A fitted model's guesses for materials that may not exist.

When orthorhombic LiAlSnS4 in No. 74 is calculated with ML-DFT-r2SCAN, the average LTC at room temperature excluding isotope scattering, from r2SCAN Boltzmann transport calculations is 6.7 W/(m·K).

When rhombohedral SrGeF6 (strontium hexafluorogermanate) in No. 148 is calculated with ML-DFT-r2SCAN, the m_h is 16.1 m₀.

When the junction between AlxGa1−xAs (x = 0.5625) and In0.25Al0.75As0.625P0.375 grown on AlAs0.875Sb0.125(001) is calculated with ML-HSE06+SOC (remark: this method failed a lab check), the valence band offset ΔE_v (positive if lower in the second layer) is 0.26 eV.

When Tl3Ta on an amorphous hafnium silicate substrate is calculated with ML-DFT-r2SCAN (remark: a learned potential made the glass), the unrelaxed W_sep is 0.29 J/m².

We ran ML-r2SCAN+U and HSE06 on BaMn2O(PO4)2 in C2 and found that its low-frequency dielectric constant is 8.6.

When cubic Li3Bi3Te2O12 in No. 230 is calculated with ML-DFT-r2SCAN, the m_e* is 1.09 m₀.

When α-FeSi2 on β-Ga2O3(100) is calculated with ML-DFT-r2SCAN, the interfacial energy is -0.31 J/m².

When orthorhombic BaZn3O4 in No. 65 (300 K) is calculated with ML-DFT-r2SCAN, the isotopically pure lattice thermal conductivity is 2.88 W/(m·K).